Estimated by a model fitted to DFT

At the ML-HSE06 hybrid DFT level, Mo migration by the interstitial mechanism in SiC (F-43m) (3C, charge +2) shows a migration barrier of 2.79 eV.